* Sc3O3(PO4) (R-3m): ML-r2SCAN meta-GGA longitudinal sound velocity vL 8.05 km s⁻¹